Properties predicted by machine learning for real and hypothetical materials.

K2ThCl2Br4 (#12)
functional: ML-r²SCAN + spin-orbit coupling
valence spin splitting: 0.00 meV

RbLi2TaSe4 (#40)
functional: ML-r²SCAN + spin-orbit coupling
valence spin splitting: 0.03 meV

Rb3TaTe3O (R3m)
functional: ML-r²SCAN + spin-orbit coupling
valence spin splitting: 0.09 meV

Tl3TbO3 (#176)
functional: ML-r²SCAN + spin-orbit coupling
valence spin splitting: 0.00 meV

Mg3Ge2O7 (#139)
functional: ML-r²SCAN + spin-orbit coupling
valence spin splitting: 0.00 meV

C4H12N2O8P2Ge2 (P-1)
functional: ML-r²SCAN + spin-orbit coupling
valence spin splitting: 0.00 meV

LiTl3Zr2Se6 (#12)
functional: ML-r²SCAN + spin-orbit coupling
valence spin splitting: 0.00 meV

C6H8Br2O4S (#11)
functional: ML-r²SCAN + spin-orbit coupling
valence spin splitting: 0.00 meV